Properties predicted by machine learning (not calculations)

formula  symmetry  system  theory  result
LiSmBi<sub>2</sub>  P-3  -  ML-r2SCAN  reflectivity for light of wavelength 550 nm 44.9 %
CuInS<sub>2</sub>(101) [I-42d] on AcCl<sub>3</sub>(10-10) [P6<sub>3</sub>/m]  -  -  ML-r2SCAN+rVV10  minimum distance across the interface d<sub>min</sub> 2.48 Å
CPt<sub>4</sub>Si<sub>2</sub>  P4<sub>2</sub>/mnm  -  ML-r2SCAN  ρ × λ (best axis) 14.1 ×10⁻¹⁶ Ω m²
Sr6Co(CF2)2F3  P21212  at 300 K  ML-r2SCAN  lattice thermal conductivity κ<sub>L</sub> for 100 nm grains 1.29 W/mK